Neural-network predictions for known or invented materials:

ML-r2SCAN predicts that BMo3As2N3 (Cm) has a predicted band gap of 0.00 eV.